Neural-network predictions for materials that may not exist (not simulated directly)

At the ML-r²SCAN level, hexagonal AlPd9Mn2 (No. 189) shows an estimated band gap of 0.0 eV. According to ML-r²SCAN, cubic Hf10C6As5 (No. 221) has an estimated band gap of 0.0 eV.